BaNbO₃(100) [Pm3̄m]/La₂Pd₂O₅(110) [P4₂/m] contact / ML-r²SCAN+rVV10 with HSE06 band edges (remark: this method failed a lab check) / φ_Bn: 0.6 eV